Neural-network predictions for real and hypothetical materials (not simulated directly)

We ran ML-r2SCAN+U on Cu$_{2}$Mo$_{2}$NbO$_{8}$ in Cmc2$_{1}$ (remark: without LO-TO splitting) and found that its highest zone-center phonon frequency is 818 cm-1.
When In0.125Ga0.875N/In0.25Ga0.75N on In0.3125Al0.25Ga0.4375N(10−10) is calculated with ML-HSE06 + SOC (remark: this method failed a lab check), the electron barrier from the first layer into the second is -0.24 eV.